# Learned estimates of DFT results for possibly hypothetical materials (not calculations)

We ran ML-HSE on As vacancy in Ba2Sr2Mg4Sb3As3 in P1 (remark: further charges may be stable) and found that its ε(1+/0) − E_v is 0.97 eV.